Surrogate-model predictions

ML-HSE06 predicts that the vacancy–Sr complex ($\mathrm{V_{Ge}}$–$\mathrm{Sr_{Ge}}$) in rutile GeO$_{2}$ has a binding energy (positive if they attract) (Fermi level at the conduction band's bottom) of -1.42 eV.